Compound, Symmetry, System, Theory, Ionization energy [eV]
monoclinic Na3Cd2PaS6(001) surface, C2/m, -, ML-DFT (r2SCAN), 4.13
orthorhombic Sr2YAlS5(001) surface, Cmc2_1, -, ML-DFT (r2SCAN), 5.47
tetragonal Cd3ZnTe4(102) surface, I-42m, -, ML-DFT (r2SCAN), 5.52
monoclinic LiAuCl4(100) surface, C2/c, -, ML-r2SCAN+rVV10, 7.75
triclinic AgScS2(01-1) surface, P1, -, ML-DFT (r2SCAN), 5.87
monoclinic K3OsO4(OH)2(001) surface, P2_1/m, -, ML-DFT (r2SCAN), 3.56
orthorhombic CaFeB14(011) surface, Imma, -, ML-DFT (r2SCAN), 4.47
monoclinic Na4Ir2Te5(10-1) surface, P2_1, -, ML-r2SCAN+rVV10, 4.06
Rb2C3O6(O2), C2/m, (31-1) surface, ML-DFT (r2SCAN), 6.36
tetragonal Ag2InAsTe4(121) surface, I-4, -, ML-r2SCAN+rVV10, 5.15
orthorhombic GeSiSb2As2(010) surface, Pbam, -, ML-r2SCAN+rVV10, 5.05
rhombohedral YIn(BO3)2(10-14) surface, R-3, -, ML-DFT (r2SCAN), 6.60
orthorhombic In2B3As3S3(010) surface, Pmm2, -, ML-r2SCAN+rVV10, 5.47
triclinic Cs4SnGeBr6F6(001) surface, P-1, -, ML-r2SCAN+rVV10, 6.31
monoclinic HgSc2Se4(111) surface, P2/m, -, ML-DFT (r2SCAN), 5.75
orthorhombic MgZnO2(112) surface, Pnma, -, ML-DFT (r2SCAN), 5.52
tetragonal Cu3(FeO3)2(110) surface, I-4, -, ML-r2SCAN+U+rVV10, 5.95
rhombohedral K4CoIr3S8(01-12) surface, R-3m, -, ML-r2SCAN+rVV10, 3.62
orthorhombic BiGaSe3(110) surface, Pmc2_1, -, ML-DFT (r2SCAN), 5.84
monoclinic La2RuIrO6(310) surface, C2/m, -, ML-DFT (r2SCAN), 4.05
tetragonal La2PdN2(110) surface, I4/mmm, -, ML-DFT (r2SCAN), 2.93
orthorhombic Tl2SeS(001) surface, Fmmm, -, ML-r2SCAN+rVV10, 4.65
triclinic SrCaPCl(01-1) surface, P1, -, ML-DFT (r2SCAN), 3.54
orthorhombic K3InP2(010) surface, Ibam, -, ML-DFT (r2SCAN), 2.23
Be15Cd2Si6P14, I-4, (100) surface, ML-DFT (r2SCAN), 4.74
FeInSiO5, Pnma, (010) surface, ML-DFT (r2SCAN), 7.17
Tl2Cd3CuO4(BO3)2, Pbam, (201) surface, ML-DFT (r2SCAN), 5.60
tetragonal GdZr6WO16(321) surface, I422, -, ML-DFT (r2SCAN), 4.49
monoclinic K2Pb2Se3(20-1) surface, C2/c, -, ML-r2SCAN+rVV10, 3.83
monoclinic BaTiV2O8(131) surface, C2/m, -, ML-r2SCAN+rVV10, 7.46
orthorhombic BaMgSi(021) surface, Pnma, -, ML-DFT (r2SCAN), 2.25
orthorhombic BaPO3F(001) surface, Pnma, -, ML-DFT (r2SCAN), 6.47